Output of a DFT surrogate for materials that may not exist (not calculations).

According to an ML model of a dielectric-dependent hybrid + SOC, the junction between β-Al<sub>1.5</sub>In<sub>0.25</sub>Ga<sub>0.25</sub>O<sub>3</sub> and β-(Al<sub>x</sub>Ga<sub>1−x</sub>)<sub>2</sub>O<sub>3</sub> (x = 0.375), pseudomorphic on β-AlIn<sub>0.25</sub>Ga<sub>0.75</sub>O<sub>3</sub>(001) (remark: this method failed a lab check) has an electron barrier from the first layer into the second of -0.23 eV.
According to ML-r2SCAN, CaGaCoO<sub>4</sub> (P4<sub>1</sub>22) (temperature: 300 K) has an isotopically pure lattice thermal conductivity of 15.6 W/(m K).